Estimates for ideal, clean interfaces

When MgPd(111) [Pm3̄m] with a Hf₅Te₄(110) [I4/m] overlayer is calculated with ML-predicted r²SCAN+rVV10, the work of separation is 1.64 J/m².

We ran ML-predicted r²SCAN+rVV10 on I41md NbP(101) on P63/mmc Ti3Al(0001) and found that its work of separation is 4.15 J/m².

When Hf₂Si(001) [I4/mcm] with a Ni₃Sn₄(001) [C2/m] overlayer is calculated with ML-predicted r²SCAN+rVV10, the work of separation is 3.76 J/m².

When DyCl₃(001) [Cmcm] with a Ta(110) [Im3̄m] overlayer is calculated with ML-predicted r²SCAN+rVV10 (remark: this method failed a lab check: work of separation), the work of separation is 1.18 J/m².

When Al₂O₃(011̄2) [R3̄c] with a Nb₂C(100) [Pnma] overlayer is calculated with ML-predicted r²SCAN+rVV10 (remark: this method failed a lab check: work of separation), the work of separation is 1.69 J/m².

We ran ML-predicted r²SCAN+rVV10 on Pb(111) deposited on YTaO₄(010) (remark: this method failed a lab check: a work of adhesion's change between two substrates) and found that its work of separation is 0.44 J/m².

We ran ML-predicted r²SCAN+rVV10 on GaGeTe(0001) [R3̄m] with a Ru₂Si(001) [Pnma] overlayer (remark: this method failed a lab check: work of separation) and found that its work of separation is 0.81 J/m².

When Sn(101) [I4₁/amd] with a V₂AlC(0001) [P6₃/mmc] overlayer is calculated with ML-predicted r²SCAN+rVV10, the work of separation is 3.29 J/m².

When Bi₂O₂Te(103) [I4/mmm] with a Cr(100) [Im3̄m] overlayer is calculated with ML-predicted r²SCAN+rVV10 (remark: this method failed a lab check: work of separation), the work of separation is 2.16 J/m².

We ran ML-predicted r²SCAN+rVV10 on LaCuO₃(101̄4) [R3̄c] with a Bi₄Se₃(0001) [R3̄m] overlayer and found that its work of separation is 0.92 J/m².

When Ba₃SiO₅(112) [I4/mcm] with a CsGeI₃(112̄0) [R3m] overlayer is calculated with ML-predicted r²SCAN+rVV10, the work of separation is 0.3 J/m².

When CsH(100) [Fm3̄m] with a Na₂PtO₂(010) [Immm] overlayer is calculated with ML-predicted r²SCAN+rVV10, the work of separation is 0.54 J/m².

We ran ML-predicted r²SCAN+rVV10 on HfH₂(101) [I4/mmm] with a FeRh(110) [Pm3̄m] overlayer and found that its work of separation is 3.05 J/m².

When Co₂MnSi(110) [Fm3̄m] with a Zr₃Te(100) [I4̄] overlayer is calculated with ML-predicted r²SCAN+rVV10, the work of separation is 3.15 J/m².

We ran ML-predicted r²SCAN+rVV10 on LuNbO₄(221̄) [C2/c] with an Yb(111) [Fm3̄m] overlayer (remark: this method failed a lab check: work of separation) and found that its work of separation is 1.71 J/m².

We ran ML-predicted r²SCAN+rVV10 on Mo₃Si(111) [Pm3̄n] with a Rh(111) [Fm3̄m] overlayer and found that its work of separation is 5.21 J/m².

We ran ML-predicted r²SCAN+rVV10 on Si(111) [Fd3̄m] with a LaPb₃(111) [Pm3̄m] overlayer (remark: this method failed a lab check: work of separation) and found that its work of separation is 2 J/m².

When SrMoO₄(001) [I4₁/a] with a PtSi(011) [Pnma] overlayer is calculated with ML-predicted r²SCAN+rVV10 (remark: this method failed a lab check: work of separation), the work of separation is 0.92 J/m².

When Ta₂B(001) [I4/mcm] with a Ca(110) [Fm3̄m] overlayer is calculated with ML-predicted r²SCAN+rVV10, the work of separation is 2.18 J/m².

We ran ML-predicted r²SCAN+rVV10 on CdCN₂(011̄2) [R3̄m] with a CrSi₂(101̄0) [P6₂22] overlayer and found that its work of separation is 1.51 J/m².

We ran ML-predicted r²SCAN+rVV10 on TiRe(100) [Pm3̄m] with a SrNb₄O₆(001) [P4/mmm] overlayer and found that its work of separation is 2.03 J/m².

When Dy(101̄0) [P6₃/mmc] with a PtSi(011) [Pnma] overlayer is calculated with ML-predicted r²SCAN+rVV10, the work of separation is 3.72 J/m².

We ran ML-predicted r²SCAN+rVV10 on Au(001) deposited on Ni₂B(101) (remark: this method has passed no lab check, and failed one on pairs that react) and found that its work of separation is 3.03 J/m².

When Ti₅Si₄(001) [P4₁2₁2] with a ZrRu(110) [Pm3̄m] overlayer is calculated with ML-predicted r²SCAN+rVV10, the work of separation is 3.68 J/m².

We ran ML-predicted r²SCAN+rVV10 on K₂SnCl₆(110) [Fm3̄m] with a Sc₄C₃(110) [I4̄3d] overlayer and found that its work of separation is 1.92 J/m².

When MoB(001) [I4₁/amd] with a W(110) [Im3̄m] overlayer is calculated with ML-predicted r²SCAN+rVV10, the work of separation is 6.01 J/m².

We ran ML-predicted r²SCAN+rVV10 on TbZn(110) [Pm3̄m] with an Ag₃Sn(100) [Pmmn] overlayer and found that its work of separation is 2.02 J/m².

When La₂O₃(0001) [P3̄m1] with a ScRh₃(110) [Pm3̄m] overlayer is calculated with ML-predicted r²SCAN+rVV10 (remark: this method failed a lab check: work of separation), the work of separation is 1.5 J/m².

We ran ML-predicted r²SCAN+rVV10 on Im-3m Ta(100) on P4/mmm PdHg(110) and found that its work of separation is 3.25 J/m².

When Zr₂InN(0001) [P6₃/mmc] with a Nb₃Sn(111) [Pm3̄n] overlayer is calculated with ML-predicted r²SCAN+rVV10, the work of separation is 3.46 J/m².

When AlN(0001)B [P6₃mc] with a SiO₂(101̄0) [P3₂21] overlayer is calculated with ML-predicted r²SCAN+rVV10, the work of separation is 3.44 J/m².

We ran ML-predicted r²SCAN+rVV10 on Cu(100) [Fm3̄m] with a Nb₃Sn(100) [Pm3̄n] overlayer and found that its work of separation is 3.15 J/m².